## AsGe2Se in Pmn2_1, #31, (010) slab
ML-DFT (r2SCAN) results
ionization energy: 4.88 eV

## Ge2MnO5 in P-1, #2, (110) slab
ML-r2SCAN+rVV10 results
ionization energy: 5.84 eV